Estimated by a model fitted to DFT

compound; method; remark; work per unit area to separate the interface into two free surfaces [J/m^2]
tetragonal GeO2(100)/orthorhombic PbCl2(100) interface; surrogate r2SCAN+rVV10; -; 0.5
cubic AlP(100)/tetragonal Cu2ZnSnSe4(100) interface; surrogate r2SCAN+rVV10; -; 1.8
cubic CoGa(110)/loellingite FeAs2(010) interface; surrogate r2SCAN+rVV10; this method failed a lab check: work of separation; 1.9
hexagonal Tm(10-10)/fcc Al(111) interface; surrogate r2SCAN+rVV10; -; 2.5
orthorhombic BaPd(010)/cubic LaH2(110) interface; surrogate r2SCAN+rVV10; -; 0.9
CsCl-type YbIn(100)/cubic LaZn(111) interface; surrogate r2SCAN+rVV10; -; 2.2
fcc Au(111)/cubic Ar(110) interface; surrogate r2SCAN+rVV10; this method failed a lab check: work of separation; 0.2
bcc Ta(110)/tetragonal Ba4Sb2O(101) interface; surrogate r2SCAN+rVV10; this method failed a lab check: work of separation; 1.4
Fm-3m Al(111) on Ibam SiSe2(110); surrogate r2SCAN+rVV10; this method failed a lab check: work of separation; 0.3
hexagonal Mg(10-11)/cubic CoSi(100) interface; surrogate r2SCAN+rVV10; -; 2.4
orthorhombic SrRuO3(100)/hexagonal MgB2(0001) interface; surrogate r2SCAN+rVV10; -; 3
orthorhombic Cr3C2(001)/rhombohedral LiCoO2(10-14) interface; surrogate r2SCAN+rVV10; this method failed a lab check: work of separation; 3.5
orthorhombic CrSBr(001)/orthorhombic Si2N2O(110) interface; surrogate r2SCAN+rVV10; -; 0.3
rhombohedral PtTe(0001)/hexagonal ScTe(10-10) interface; surrogate r2SCAN+rVV10; -; 0.4
hexagonal ScB2(0001)/cubic TaN(100) interface; surrogate r2SCAN+rVV10; -; 4.6
Pm-3n Mo3Ge(100) on P42/mmc PtS(101); surrogate r2SCAN+rVV10; this method failed a lab check: work of separation; 2.8
bcc Cr(111)/wurtz-stannite Cu2ZnSiS4(010) interface; surrogate r2SCAN+rVV10; this method failed a lab check: work of separation; 1.9
ferroelectric orthorhombic HfO2(210)/tetragonal Zr3GeO8(101) interface; surrogate r2SCAN+rVV10; -; 2.9
TaN(11-20) (P-6m2)/fcc Ni(110) interface; surrogate r2SCAN+rVV10; -; 3.6
MAX-phase V2GaC(0001)/trigonal GeO2(10-10) interface; surrogate r2SCAN+rVV10; this method failed a lab check: work of separation; 4.3
cubic YbHg(100)/cubic Lu2O3(100) interface; surrogate r2SCAN+rVV10; this method failed a lab check: work of separation; 1.6
tetragonal Ta2Ni(110)/trigonal CaCd2P2(10-11) interface; surrogate r2SCAN+rVV10; this method failed a lab check: work of separation; 2.7
Fm-3m Ir(110) on Fm-3m YB12(110); surrogate r2SCAN+rVV10; -; 4.6
hexagonal AlB2(10-11)/zinc-blende ZnTe(111)B interface; surrogate r2SCAN+rVV10; this method failed a lab check: work of separation; 0.5